Task: estimate the ML-r2SCAN+rVV10 result for Rh(111) bonded to tugarinovite-structured WO2(100).
Answer: equilibrium interface separation d_eq 1.93 Å

Task: estimate the ML-r2SCAN+rVV10 result for TiN(001) bonded to CuAl2-structured Ta2Si(112).
Answer: equilibrium interface separation d_eq 2.02 Å

Q: What does ML-r2SCAN+rVV10 give for Cu(001) bonded to TiSi2(010) (C49 type)?
A: The equilibrium interface separation d_eq is 1.60 Å.

Task: estimate the ML-r2SCAN+rVV10 result for Al3Sc(111) bonded to BN(110) (zinc blende type).
Answer: equilibrium interface separation d_eq 2.04 Å

Task: estimate the ML-r2SCAN+rVV10 result for In(101) on Ta2Si(112) (CuAl2 structure).
Answer: equilibrium interface separation d_eq 1.97 Å

Q: What does ML-r2SCAN+rVV10 give for TiN(001) bonded to β-NaFeO2-structured LiGaO2(010)?
A: The equilibrium interface separation d_eq is 2.05 Å.

Task: estimate the ML-r2SCAN+rVV10 result for Pb(001) bonded to delafossite-structured PtCoO2(11−20).
Answer: equilibrium interface separation d_eq 2.00 Å

Task: estimate the ML-r2SCAN+rVV10 result for La(111) bonded to rock salt-structured KCl(110).
Answer: equilibrium interface separation d_eq 3.04 Å

Q: What does ML-r2SCAN+rVV10 give for Na(110) bonded to fluorite-structured CdF2(111)?
A: The equilibrium interface separation d_eq is 1.50 Å.

Q: What does ML-r2SCAN+rVV10 give for CuPd(110) bonded to Ti-terminated orthorhombic perovskite-structured CaTiO3(010)?
A: The equilibrium interface separation d_eq is 2.00 Å.

Q: What does ML-r2SCAN+rVV10 give for CoAl(110) bonded to rutile-structured ZnF2(100)?
A: The equilibrium interface separation d_eq is 1.49 Å.

Q: What does ML-r2SCAN+rVV10 give for Ca(001) on Sr-ended SrSnO3(010) (orthorhombic perovskite structure)?
A: The equilibrium interface separation d_eq is 2.20 Å.

Task: estimate the ML-r2SCAN+rVV10 result for V(110) bonded to antifluorite-structured Li2O(111).
Answer: equilibrium interface separation d_eq 2.47 Å

Task: estimate the ML-r2SCAN+rVV10 result for Be(0001) bonded to rock salt-structured TiN(110).
Answer: equilibrium interface separation d_eq 2.01 Å

Task: estimate the ML-r2SCAN+rVV10 result for Pt(111) on Na2O(110) (antifluorite structure).
Answer: equilibrium interface separation d_eq 2.38 Å

Q: What does ML-r2SCAN+rVV10 give for Rh(111) bonded to TiSi-terminated Mn5Si3-structured Ti5Si3(10−11)?
A: The equilibrium interface separation d_eq is 1.40 Å.

Q: What does ML-r2SCAN+rVV10 give for Hf(0001) bonded to B-terminated aluminium diboride-structured VB2(0001)?
A: The equilibrium interface separation d_eq is 1.70 Å.

Q: What does ML-r2SCAN+rVV10 give for Sb(0001) bonded to monazite-structured LaPO4(010)?
A: The equilibrium interface separation d_eq is 2.53 Å.

Q: What does ML-r2SCAN+rVV10 give for Cr(110) bonded to Ti-terminated Mn5Si3-structured Ti5Si3(10−11)?
A: The equilibrium interface separation d_eq is 1.81 Å.

Task: estimate the ML-r2SCAN+rVV10 result for CuAu(101) bonded to spinel-structured MgAl2O4(001).
Answer: equilibrium interface separation d_eq 2.48 Å

Q: What does ML-r2SCAN+rVV10 give for Re(0001) on SnO2(101) (rutile structure)?
A: The equilibrium interface separation d_eq is 1.50 Å.

Q: What does ML-r2SCAN+rVV10 give for Rh(111) bonded to ZrO2(−111) (baddeleyite type)?
A: The equilibrium interface separation d_eq is 1.71 Å.

Q: What does ML-r2SCAN+rVV10 give for Ir(111) bonded to rutile-structured RuO2(110)?
A: The equilibrium interface separation d_eq is 1.70 Å.

Task: estimate the ML-r2SCAN+rVV10 result for Ru(0001) bonded to rhombohedral MoB2-structured MoB2(01−12).
Answer: equilibrium interface separation d_eq 1.83 Å